| Compound | Functional | Remark | Mass density [g/cm³] |
|---|---|---|---|
| a-Ta-Ge-Zr-O (cation ratio Ta:Ge:Zr = 48:40:12) | ML-r2SCAN+rVV10 | a learned potential made the glass | 5.90 |
| amorphous Ni60Al34Ti6 oxide | ML-r2SCAN+rVV10 | a learned potential made the glass | 4.49 |
| a-Si-Zn-Al-O (cation ratio Si:Zn:Al = 57:36:7) | ML-r2SCAN+rVV10 | a learned potential made the glass | 3.16 |
| amorphous Zn91Hf9 oxide | ML-r2SCAN+rVV10 | a learned potential made the glass | 6.07 |
| amorphous Pb70W18Al12 oxide | ML-r2SCAN+rVV10 | a learned potential made the glass | 7.62 |
| amorphous Sn34Hf33In33 oxide | ML-r2SCAN+rVV10 | a learned potential made the glass | 7.63 |
| amorphous Se74Al16Ge10 oxide | ML-r2SCAN+rVV10 | a learned potential made the glass | 3.96 |
| Co-B-Zn amorphous alloy (21 at.% B and 15 at.% Zn, balance Co) | ML-r2SCAN meta-GGA | a learned potential made the glass | 8.17 |
| a-S-Ge-Sb (13 at.% Ge and 7 at.% Sb, balance S) | ML-r2SCAN+rVV10 | a learned potential made the glass | 2.62 |
| a-Ni-N-Si-La (11 at.% N, 10 at.% Si and 3 at.% La, balance Ni) | ML-r2SCAN meta-GGA | a learned potential made the glass | 7.92 |
| a-Mg-Ge-Si-O (cation ratio Mg:Ge:Si = 46:31:23) | ML-r2SCAN+rVV10 | a learned potential made the glass | 3.47 |
| a-Si-Ta-O (cation ratio Si:Ta = 75:25) | ML-r2SCAN+rVV10 | a learned potential made the glass | 3.58 |
| amorphous Ti oxynitride with 49% N | ML-r2SCAN+rVV10 | a learned potential made the glass | 4.22 |
| amorphous Hf82Sr14Si4 oxide | ML-r2SCAN+rVV10 | a learned potential made the glass | 8.43 |
| a-Se-As-Ge (33 at.% As and 4 at.% Ge, balance Se) | ML-r2SCAN+rVV10 | a learned potential made the glass | 4.36 |
| amorphous Zn42Ge39W12Al7 oxide | ML-r2SCAN+rVV10 | a learned potential made the glass | 5.09 |